Surrogate-model predictions

ML-predicted r2SCAN+rVV10 predicts that LaPd₃(111) [Pm3̄m] grown on Cu₂O(111) [Pn3̄m] (remark: this method failed a lab check: work of separation) has a work of separation of 2.45 J/m².
ML-predicted r2SCAN+rVV10 gives R32 Ni3S2(01-12) on P63/mmc Re(10-11) a work of separation of 4.03 J/m².
ML-predicted r2SCAN+rVV10 gives Ir₂Si(001) [Pnma] grown on Ti(0001) [P6₃/mmc] a work of separation of 5.6 J/m².
ML-predicted r2SCAN+rVV10 gives I4/mmm ZrAl3(101) on P63mc PbI2(0001) [4H polytype] (remark: this method failed a lab check: work of separation) a work of separation of 0.58 J/m².
ML-predicted r2SCAN+rVV10 predicts that In(101) bonded to C-terminated Ti₃AlC(001) (remark: this method has passed no lab check, and failed one on pairs that react) has a work of separation of 2.07 J/m².
ML-predicted r2SCAN+rVV10 gives Ge(111) [Fd3̄m] grown on Ca₃GeO(110) [Imma] a work of separation of 1.96 J/m².
ML-predicted r2SCAN+rVV10 predicts that NiB(010) [Cmcm] grown on Mo₂GaC(101̄2) [P6₃/mmc] has a work of separation of 3.17 J/m².
ML-predicted r2SCAN+rVV10 predicts that Cr₅B₃(112) [I4/mcm] grown on CuS(0001) [P6₃/mmc] has a work of separation of 3.51 J/m².
ML-predicted r2SCAN+rVV10 predicts that SrPd₂(110) [Fd3̄m] grown on YP(100) [Fm3̄m] has a work of separation of 1.93 J/m².
ML-predicted r2SCAN+rVV10 gives ZrTe₂(0001) [P3̄m1] grown on Ta₅Si₃(110) [I4/mcm] a work of separation of 1.76 J/m².
ML-predicted r2SCAN+rVV10 predicts that Ca(001) bonded to NiSi(111) (remark: this method has passed no lab check, and failed one on pairs that react) has a work of separation of 2.35 J/m².
ML-predicted r2SCAN+rVV10 predicts that Cu₃Al(001) [Pmmn] grown on Ta(100) [Im3̄m] has a work of separation of 3.6 J/m².
ML-predicted r2SCAN+rVV10 predicts that AcH₂(111) [Fm3̄m] grown on Cu₂S(100) [P4₃2₁2] (remark: this method failed a lab check: work of separation) has a work of separation of 2.01 J/m².
ML-predicted r2SCAN+rVV10 gives Zr₉S₂(101) [I4₁/amd] grown on Sr₂NI(101̄4) [R3̄m] (remark: this method failed a lab check: work of separation) a work of separation of 1.37 J/m².
ML-predicted r2SCAN+rVV10 gives ZnO(0001)B [P6₃mc] grown on C(111) [Fd3̄m] a work of separation of 3.87 J/m².
ML-predicted r2SCAN+rVV10 gives Ti(0001) bonded to TiSi-terminated Ti₅Si₃(101̄1) (remark: this method has passed no lab check, and failed one on pairs that react) a work of separation of 4.03 J/m².
ML-predicted r2SCAN+rVV10 predicts that Ni₃N(0001) [P6₃22] grown on Ti₂GaN(0001) [P6₃/mmc] has a work of separation of 5.99 J/m².
ML-predicted r2SCAN+rVV10 gives TaSb₂(101̄) [C2/m] grown on Li₂CN₂(101) [I4/mmm] (remark: this method failed a lab check: work of separation) a work of separation of 0.38 J/m².
ML-predicted r2SCAN+rVV10 gives Ba₂TiSi₂O₈(100) [P4bm] grown on BN(0001) [P6₃/mmc] a work of separation of 0.38 J/m².
ML-predicted r2SCAN+rVV10 predicts that Xe(110) [Fm3̄m] grown on ZrSiO₄(100) [I4₁/amd] has a work of separation of 0.2 J/m².
ML-predicted r2SCAN+rVV10 predicts that Pnma PtGe(101) on Pnma GdAlO3(100) (remark: this method failed a lab check: work of separation) has a work of separation of 1.04 J/m².
ML-predicted r2SCAN+rVV10 predicts that Ni(001) on HfSi(210) (FeB structure) (remark: this method has passed no lab check, and failed one on pairs that react) has a work of separation of 4.18 J/m².
ML-predicted r2SCAN+rVV10 predicts that FeRh(110) [Pm3̄m] grown on InAs(110) [F4̄3m] (remark: this method failed a lab check: work of separation) has a work of separation of 2.01 J/m².
ML-predicted r2SCAN+rVV10 predicts that Pb(111) bonded to LaPO₄(010) (remark: this method failed a lab check: a work of adhesion's change between two substrates) has a work of separation of 0.34 J/m².